Predictions of a model fitted to DFT for real and hypothetical materials (not simulated directly)

With ML-r2SCAN+rVV10, we obtain for the Ru(101̄0)/PtTe₂ monolayer junction an unrelaxed separation energy per unit area of 2.34 J m-2.
Calculations on LaYSn6 (space group P4/mmm) with ML-DFT (r2SCAN) yield a K0 of 62 GPa.
Calculations on Li₂UNpN₄ (space group #119) with ML-DFT (r2SCAN) yield a formation enthalpy of -1.33 eV per atom.
Calculations on a dilute Hf dopant in vanadium (space group #229) with ML-DFT (r2SCAN) yield a solution enthalpy referenced to the pure solute element of 0.93 eV.
With ML-r2SCAN+rVV10, we obtain for the (210) surface of Zn2ScAl (space group Fm-3m) a work function of 3.96 eV.
Calculations on Na₄CoO₄ (space group #2) with ML-r2SCAN+U yield a formation enthalpy of -1.50 eV per atom.
Calculations on RuS₂(100) deposited on NdS(100) with ML-r2SCAN+rVV10 (remark: this method failed a lab check) yield a W_sep of 1.74 J m-2.
With ML-r2SCAN+rVV10, we obtain for the (105) surface of BiCs₄Te₃ (space group #139) a surface energy of 0.25 J m-2.
With ML-DFT (r2SCAN), we obtain for melt-quenched amorphous Si₀.₅₄La₀.₄₆O₁.₇₇ (remark: a learned potential made the glass) a low-frequency dielectric constant of 13.0.
With ML-r2SCAN with hybrid band edges, we obtain for the Nb₀.₆V₀.₄O₂.₅/4H-SiC interface (remark: a learned potential made the glass; this method failed a lab check) a conduction band offset (CBO, the insulator relative to the semiconductor) of -0.23 eV.
Calculations on Mo_Se in Mg₃₁HgSe₃₁ (space group #99) (Δμ at the growth limit of lowest defect ΔHf) with ML-r2SCAN+rVV10 with HSE06 band edges (remark: further charges may be stable) yield a midgap formation energy of 4.83 eV.
Calculations on Ti₂Zn₅In₁₀Sn₃N₂₀ (space group #186) with ML-G0W0 with spin-orbit coupling yield an estimated band gap Eg of 1.15 eV.
With ML-r2SCAN+rVV10, we obtain for Be2TeSe (space group P21/c) (temperature: 300) an average lattice thermal conductivity κL at 300 K without isotope scattering (Boltzmann transport equation, r2SCAN) of 32 W/(m K).
With ML-hybrid DFT (HSE06), we obtain for La₂Ti₂SiO₉ (space group #12) an optical dielectric constant of 4.20.
With ML-r2SCAN+rVV10, we obtain for a neutral S vacancy in Tm4Se3S3 (space group I213) (S-rich) an E_f of 4.91 eV.
Calculations on InAs(001) covered by ZrPt₃ with ML-r2SCAN with HSE06 band edges (remark: this method failed a lab check) yield a φBn of -0.32 eV.
Calculations on melt-quenched amorphous Hf₀.₂₉Ti₀.₂₉Al₀.₂₄Si₀.₁₈O₁.₈₈ with ML-r2SCAN with HSE06's shift (remark: a learned potential made the glass; this method failed a lab check) yield an estimated Tauc bandgap Eg of 4.39 eV.
With ML-DFT (r2SCAN), we obtain for a dilute Si solute in In (space group I4/mmm) a solution enthalpy referenced to the pure solute element of 1.24 eV.
Calculations on IrPd₂Sn₄ (space group #166) with ML-DFT (r2SCAN) yield an ωp of 5.93 eV.
Calculations on RbNa₂NdO₃ (space group #59) with ML-DFT (r2SCAN) yield a static k value of 11.9.
With ML-hybrid DFT (HSE06), we obtain for Cl_O in Cd₂PO₃N (space group #62) (remark: further charges may be stable) an acceptor ionization energy (0/-) of 2.93 eV.
Calculations on the (001) surface of LaNbGa (space group P4/nmm) with ML-RPBE yield an energy of adsorption of OH (GGA-RPBE) of -1.41 eV.
With ML-hybrid DFT (HSE06), we obtain for amorphous La46Al28Si26 oxide (remark: a learned potential made the glass) an estimated energy gap including band tails of 5.49 eV.
Calculations on Ca_Bi in SrCa₈Bi₆ (space group #148) (Δμ at the growth limit of lowest defect ΔHf) with ML-r2SCAN+rVV10 with HSE06 band edges (remark: further charges may be stable) yield a midgap formation energy of 2.18 eV.
With ML-r2SCAN+U, we obtain for YZnGaNi2H7F5 (space group I-4c2) an estimated band gap Eg of 2.43 eV.
With ML-HSE06 with spin–orbit coupling, we obtain for the InP/GaAs₁₋ₓSbₓ (x = 0.8125) interface grown on GaSb(001) (remark: this method failed a lab check) a barrier height for electrons going from the first layer to the second layer of 0.19 eV.
Calculations on Hf₂Ta₁₆Sb₂HN₁₅ (space group #15) with ML-DFT (r2SCAN) yield a K0 of 268 GPa.
Calculations on melt-quenched amorphous lutetium barium oxynitride (Lu₀.₆₆Ba₀.₃₄O₀.₆₇₉N₀.₄₃₄) with ML-r2SCAN with HSE06's shift (remark: a learned potential made the glass; this method failed a lab check) yield an estimated Tauc bandgap Eg of 2.79 eV.
With ML-DFT (r2SCAN), we obtain for Li₄Hf₂MgSi₂O₂ (space group #187) a room-temperature resistivity of 42.5 μΩ cm.
With ML-r2SCAN+rVV10, we obtain for Na₂Li₂PoSe (space group #25) a formation enthalpy of -1.13 eV per atom.
Calculations on neutral Vac_Sr in SrInNbO₅ (space group #15) (Sr-rich) with ML-DFT (r2SCAN) yield an E_f of 9.99 eV.
With ML-DFT (r2SCAN), we obtain for Cu₂AgPrP₇ (space group #2) an average lattice thermal conductivity κL at 300 K without isotope scattering (Boltzmann transport equation, r2SCAN) of 1.93 W/(m K).